ML estimates for real and hypothetical materials (not simulated directly):

ML-HSE06 gives the (100) surface of GeSe [Pnma] (from the bulk band edges) an electron affinity (EA) of 3.66 eV. ML-r2SCAN+U gives the (101) surface of tetragonal MgPdS2 (magnesium palladium sulfide) [I4_1/amd] (from the bulk band edges) an electron affinity (EA) of 4.96 eV. ML-r2SCAN+U predicts that the (010) surface of AlAsS4 [Cmcm] (from the bulk band edges) has an electron affinity (EA) of 5.18 eV. ML-HSE06 gives the (10-1) surface of Mg3Ta2O8 [C2/c] (from the bulk band edges) an electron affinity (EA) of 2.30 eV. ML-HSE06 predicts that the (301) surface of tetragonal In2Te5 (indium telluride) [I4/m] (from the bulk band edges) has an electron affinity (EA) of 4.09 eV. ML-r2SCAN gives tetragonal Al2SbP(001) [I-42d] (from the bulk band edges) an electron affinity (EA) of 4.08 eV. ML-r2SCAN gives tetragonal SrGeN2(110) [I-42d] (from the bulk band edges) an electron affinity (EA) of 0.75 eV. ML-r2SCAN gives monoclinic Ca5Si2N6(11-1) [C2/c] (from the bulk band edges) an electron affinity (EA) of -0.13 eV. ML-HSE06 predicts that bixbyite-type Bi2O3(110) (from the bulk band edges) has an electron affinity (EA) of 2.39 eV. ML-HSE06 predicts that the (100) surface of Cs2NiSe16 [P4212] (from the bulk band edges) has an electron affinity (EA) of 3.86 eV. ML-HSE06 predicts that X1-Gd2SiO5(100) (from the bulk band edges) has an electron affinity (EA) of 0.61 eV. ML-HSE06 gives the (110) surface of Zn3Be3Se4S2 [I-42d] (from the bulk band edges) an electron affinity (EA) of 2.81 eV. ML-HSE06 predicts that the (141) surface of Rb3InP2 [Ibam] (from the bulk band edges) has an electron affinity (EA) of 1.27 eV. ML-r2SCAN+rVV10 predicts that triclinic BiTe2Cl4(01-1) [P-1] (from the bulk band edges) has an electron affinity (EA) of 5.72 eV. ML-r2SCAN predicts that orthorhombic Li2ZnSiTe2Se2(010) [Fmm2] (from the bulk band edges) has an electron affinity (EA) of 3.92 eV. ML-HSE06 predicts that the (001) surface of monoclinic RaBeH4 (radium beryllium hydride) [P2_1/c] (from the bulk band edges) has an electron affinity (EA) of 0.86 eV. ML-r2SCAN predicts that the (100) surface of tetragonal PtFeTaO6 (platinum iron tantalum oxide) [P4_2nm] (from the bulk band edges) has an electron affinity (EA) of 6.27 eV. ML-r2SCAN+rVV10 predicts that the (10-10) surface of Rb6HgSe4 [P63mc] (from the bulk band edges) has an electron affinity (EA) of 1.48 eV. ML-r2SCAN gives the (110) surface of B15TlO24 [C2] (from the bulk band edges) an electron affinity (EA) of 5.55 eV. ML-r2SCAN gives the (100) surface of LiUO3Cl [P21/m] (from the bulk band edges) an electron affinity (EA) of 5.74 eV. ML-HSE06 predicts that the (118) surface of CuIn2AsS2 [I-4m2] (from the bulk band edges) has an electron affinity (EA) of 4.72 eV. ML-r2SCAN+rVV10 predicts that the (110) surface of orthorhombic FrP7 (francium phosphide) [Pbcm] (from the bulk band edges) has an electron affinity (EA) of 2.57 eV. ML-HSE06 gives rhombohedral Sr2NI(10-14) [R-3m] (from the bulk band edges) an electron affinity (EA) of 1.06 eV. ML-r2SCAN+rVV10 gives triclinic In2Si4O11(001) [P-1] (from the bulk band edges) an electron affinity (EA) of 4.16 eV. ML-HSE06 predicts that the (001) surface of tetragonal Ba2ZrTiO6 (barium zirconium titanium oxide) [I4/m] (from the bulk band edges) has an electron affinity (EA) of 1.41 eV. ML-r2SCAN predicts that rhombohedral CsKBe2SbAs(10-17) [R3] (from the bulk band edges) has an electron affinity (EA) of 1.69 eV. ML-HSE06 predicts that orthorhombic BaCu2Ge2O7(103) [Pnma] (from the bulk band edges) has an electron affinity (EA) of 3.67 eV. ML-r2SCAN gives the (110) surface of cubic RbHgF3 (rubidium mercury fluoride) [Pm-3m] (from the bulk band edges) an electron affinity (EA) of 5.43 eV. ML-HSE06 predicts that the (010) surface of monoclinic Hg2LaAg5S6 (mercury lanthanum silver sulfide) [C2/m] (from the bulk band edges) has an electron affinity (EA) of 4.22 eV. ML-r2SCAN predicts that monoclinic Li3SbO4(101) [P2/c] (from the bulk band edges) has an electron affinity (EA) of 2.71 eV. ML-HSE06 predicts that orthorhombic LuPO4(010) [Cmcm] (from the bulk band edges) has an electron affinity (EA) of 1.25 eV. ML-HSE06 predicts that the (120) surface of orthorhombic Sr2HfS4 (strontium hafnium sulfide) [Pbam] (from the bulk band edges) has an electron affinity (EA) of 2.71 eV.